Estimates for ideal, clean interfaces

- P63/mmc thallium indium disulfide (0001) covered by P63/mmc tantalum disulfide (0001): estimated r2SCAN+rVV10 (remark: this method failed a lab check: work of separation) work of separation W_sep 0.39 J m-2
- I4/mcm copper dialuminide (101) covered by P63/mmc magnesium(10-11): estimated r2SCAN+rVV10 work of separation W_sep 1.8 J m-2
- P-6m2 GaSe(0001) on Pmn21 Ag3PS4(010): estimated r2SCAN+rVV10 work of separation W_sep 0.27 J m-2
- Pm-3m lanthanum tristannide (110) covered by Fm-3m aluminum(111): estimated r2SCAN+rVV10 work of separation W_sep 1.28 J m-2
- Pm-3m TiIr3(111) covered by Fm-3m gold(100): estimated r2SCAN+rVV10 work of separation W_sep 3.27 J m-2
- R-3c lanthanum aluminate (01-12) covered by I4/mmm calcium peroxide (001): estimated r2SCAN+rVV10 work of separation W_sep 0.94 J m-2
- P4/nmm lead fluorobromide (001) covered by Im-3m sodium(100): estimated r2SCAN+rVV10 (remark: this method failed a lab check: work of separation) work of separation W_sep 0.33 J m-2
- Pm-3m SmRh(100) on I4/mcm Zr2Si(001): estimated r2SCAN+rVV10 work of separation W_sep 4.88 J m-2
- P63mc molybdenum mononitride (10-10) covered by Fm-3m Co2FeGa(100): estimated r2SCAN+rVV10 work of separation W_sep 4.04 J m-2
- P4/mmm Sr2Nb5O9(001) covered by P21/m Ir4Si5(001): estimated r2SCAN+rVV10 work of separation W_sep 1.38 J m-2
- Fd-3m YIr2(111) covered by P4/mmm CoPt(001): estimated r2SCAN+rVV10 work of separation W_sep 3.86 J m-2
- I-42d silica(101) covered by P-3m1 platinum diselenide (0001): estimated r2SCAN+rVV10 (remark: this method failed a lab check: work of separation) work of separation W_sep 0.88 J m-2